Learned estimates of DFT results for real and hypothetical materials (not first-principles results)

Calculations on glassy gallium-arsenic-selenium-sulfur (5 at.% Ga, 29 at.% As, 15 at.% Se and 51 at.% S) with an ML model of a learned potential yield a mass density ρm of 3.2 g/cm3. Calculations on a-Ba0.9Ti0.1O1.1 deposited on monolayer MoSe2 with ML-r2SCAN with hybrid band edges (remark: a learned potential made the glass; this method failed a lab check) yield a conduction band offset (Ba0.9Ti0.1O1.1 relative to MoSe2) of 2.6 eV. With ML-r2SCAN+rVV10, we obtain for monolayer PtS2/V(100) an unrelaxed work of adhesion of 6.6 J m-2. Calculations on the (001) surface of In9SnTe6 (I4/m) with ML-r2SCAN yield a work function of 4.3 eV.